Estimates from a network trained on simulations for real and hypothetical materials (not first-principles results).

ML-r2SCAN run on La(SO4)Cl (space group P21/c), at 300 K finished: phonon thermal conductivity for a grain size of 100 nm = 0.84 W/(m K)
ML-r2SCAN run on BaPt₆In₄ (space group P-6m2, no. 187) finished: Debye-averaged speed of sound = 1.71 km/s